This document contains no calculations or measurements, only machine-learned estimates of what each named method would give. Some random noise has been added.

Here the total binding energy (fully separated minus clustered, neutral charge states throughout) for a monovacancy with two Zn and one Mg substituted in its first shell in Ge is given by ML-HSE06 as 3.3 eV.
The ML-r2SCAN+rVV10 result for the work of separation (relaxed separated slabs minus the joined interface, per unit area, with the impurity on its preferred side) of the Ru(0001)/rock salt-type ZrC(110) interface after the addition of 4.8 atoms/nm² of H (remark: this method has passed no lab check, and failed one on pairs that react) is 3.78 J/m².
Going by ML-HSE06, the neutral complex binding energy for the 1NN complex of an interstitial B atom with Be at a site normally held by Si in SiGe, ordered as zinc blende (the real alloy is random) should be about 1.9 eV.
The ML-r2SCAN+rVV10 value of the impurity-modified work of separation for an interface holding Al impurities at 2.6e14 cm⁻² between Ru(0001) and rutile-type TiO2(110) (remark: this method failed a lab check: a work of adhesion's change between two substrates) is 1.8 J/m2.
When a single Co interstitial and the Zn-on-Ge substitution in adjacent positions in the SiGe, ordered as zinc blende (the real alloy is random) lattice is treated with ML-HSE06, the binding energy (neutral pair relative to its separate neutral parts, positive if bound) is 2.2 eV.
Property: neutral-pair binding energy; system: the nearest-neighbour pair of interstitial Zn and an extra C atom between lattice sites in InP (F-43m); ML-HSE06 value: 1.8 eV.
Within ML-HSE06, the neutral binding energy (referenced to the two isolated neutral defects, positive if pairing is favoured) for a single W interstitial next to one Y atom in place of a host Zn atom in zinc-blende ZnSe comes to 0.2 eV.
As for Ge substituting for Si at the Si(110) face beneath a layer of Ta (bcc) (remark: an idealized interface), the segregation energy (negative when the best interface site is more stable than a site inside the semiconductor) with ML-r2SCAN comes out at -0.44 eV.
The value we adopt for the ML-HSE06 association energy (energy released on pairing, with all species neutral) of one In atom in place of a host Ge atom in the first coordination shell of O substituting for Si in SiGe, ordered as zinc blende (the real alloy is random) is 1.74 eV.
The ML-r2SCAN prediction for the best-site segregation energy (interface minus semiconductor interior) of the F interstitial sitting between the GdSi2 film and the Si(110) surface (remark: an idealized interface) is -3.9 eV.
